These calculated values have been blurred a little, so none is exact

baddeleyite-type HfO₂, carbon–zirconium defect pair (C(O)–Zr(Hf)); approximate HSE06; binding energy Eb (energy cost of separating the pair) for Fermi level at the conduction band minimum: 0.41 eV
wurtzite GaN, germanium–manganese defect pair (Ge(Ga)–Mn(Ga)); approximate HSE06; binding energy Eb (energy cost of separating the pair) for Fermi level at the valence band maximum: -0.64 eV
w-AlN, calcium–oxygen defect pair (Ca(Al)–O(N)); approximate HSE06; binding energy Eb (energy cost of separating the pair) for Ca(Al)[0] + O(N)[+] -> (Ca(Al)-O(N))[+]: 1.42 eV
diamond cubic Si (space group Fd3̄m), tin–nitrogen defect pair (Sn(Si)–Nᵢ); approximate HSE06; binding energy Eb (energy cost of separating the pair) for Fermi level at the valence band maximum: 0.63 eV
h-BN (space group P63/mmc), Be on B's site next to N on B's site; approximate HSE06; binding energy Eb (energy cost of separating the pair) for Be(B)[-] + N(B)[+] -> (Be(B)-N(B))[0]: 1.65 eV
corundum (Al₂O₃), germanium–zinc defect pair (Ge(Al)–Zn(Al)); approximate HSE06; binding energy Eb (energy cost of separating the pair) for Ge(Al)[+] + Zn(Al)[+] -> (Ge(Al)-Zn(Al))[2+]: -0.13 eV
zinc-blende CdTe (space group F-43m), Ag on Cd's site next to In on Cd's site; approximate HSE06; binding energy Eb (energy cost of separating the pair) for Ag(Cd)[-] + In(Cd)[+] -> (Ag(Cd)-In(Cd))[0]: 0.08 eV
2H-WSe₂, nitrogen–niobium defect pair (N(Se)–Nb(W)); approximate HSE06; binding energy Eb (energy cost of separating the pair) for N(Se)[0] + Nb(W)[-] -> (N(Se)-Nb(W))[-]: 0.14 eV
HfZrO4 (space group Pc), C on O's site next to interstitial H, an ordered alloy; approximate HSE06 (remark: the host may rearrange around C_O–H_i(+7); C_O–H_i(+7) may not be converged; the host may rearrange around C_O(+6); C_O(+6) may not be converged); binding energy Eb (energy cost of separating the pair) for C(O)[6+] + Hᵢ[+] -> (C(O)-Hᵢ)[7+]: -0.4 eV
cubic GaAs, gallium–vacancy defect pair (Ga(As)–V(As)); approximate HSE06 (remark: Ga_As–v_As can rearrange into a lower defect; v_As can rearrange into a lower defect); binding energy Eb (energy cost of separating the pair) for neutral defects: 1.52 eV
4H-SiC (space group P63mc), O on C's site next to a vacancy of C; approximate HSE06; binding energy Eb (energy cost of separating the pair) for O(C)[0] + V(C)[0] -> (O(C)-V(C))[0]: 3.13 eV
2H-MoS₂, nitrogen–vacancy defect pair (N(S)–V(S)); approximate HSE06; binding energy Eb (energy cost of separating the pair) for neutral defects: 1.41 eV
CuAu-I ordered In₀.₅Ga₀.₅As, sulfur–zinc defect pair (S(As)–Zn(Ga)), alloy in an ordered configuration; approximate HSE06; binding energy Eb (energy cost of separating the pair) for neutral defects: 1.25 eV
tetragonal TiSrO₃ (space group I4/mcm), scandium–vacancy defect pair (Sc(Ti)–V(O)); approximate HSE06 (remark: sensitive to the host's soft mode; the perfect host can distort, which the reference lacks); binding energy Eb (energy cost of separating the pair) for neutral defects: 3.38 eV
tetragonal GeO₂, arsenic–vacancy defect pair (As(Ge)–V(O)); approximate HSE06; binding energy Eb (energy cost of separating the pair) for Fermi level at the valence band maximum: -0.71 eV
rhombohedral perovskite AlLaO₃, strontium–vacancy defect pair (Sr(La)–V(O)); approximate HSE06; binding energy Eb (energy cost of separating the pair) for Fermi level in the middle of the gap: 0.12 eV